junction between Ga0.875Al0.125Sb and Ga0.8125Al0.1875Sb, pseudomorphic on InP(001); ML-HSE06 + SOC (remark: this method failed a lab check); valence band offset of Al0.125Ga0.875Sb with respect to Al0.1875Ga0.8125Sb: 0.0 eV
junction between InP and ZnS0.25Se0.4375Te0.3125, pseudomorphic on InP(001); ML-HSE06 + SOC (remark: this method failed a lab check); valence band offset of InP with respect to ZnS0.25Se0.4375Te0.3125: -0.1 eV
junction between In0.5625Al0.4375As0.9375P0.0625 and In0.3125Al0.6875As0.9375Sb0.0625, pseudomorphic on In0.5625Al0.4375As0.3125P0.6875(001); ML-HSE06 + SOC (remark: this method failed a lab check); valence band offset of In0.5625Al0.4375As0.9375P0.0625 with respect to In0.3125Al0.6875As0.9375Sb0.0625: 0.0 eV
In0.25Ga0.75As/In0.5Ga0.5As0.125P0.875 on Al0.0625Ga0.9375As(001); ML-HSE06 + SOC (remark: this method failed a lab check); valence band offset of In0.25Ga0.75As with respect to In0.5Ga0.5As0.125P0.875: 0.5 eV
junction between Ge0.03125Si0.96875 and Ge0.25Si0.75, pseudomorphic on GaAs(001); ML-HSE06 + SOC (remark: this method failed a lab check); valence band offset of Si0.96875Ge0.03125 with respect to Si0.75Ge0.25: -0.1 eV
junction between Al0.3125In0.6875P and MgSe, pseudomorphic on InP(110); ML-HSE06 + SOC (remark: this method failed a lab check); valence band offset of In0.6875Al0.3125P with respect to MgSe: 1.4 eV
In0.25Al0.125Ga0.625As/In0.3125Al0.5625Ga0.125As on GaAs(001); ML-HSE06 + SOC (remark: this method failed a lab check); valence band offset of In0.25Al0.125Ga0.625As with respect to In0.3125Al0.5625Ga0.125As: 0.2 eV
junction between Al0.0625In0.9375Sb and Al0.8125In0.1875Sb, pseudomorphic on In0.5Al0.5Sb(001); ML-HSE06 + SOC (remark: this method failed a lab check); valence band offset of In0.9375Al0.0625Sb with respect to In0.1875Al0.8125Sb: 0.4 eV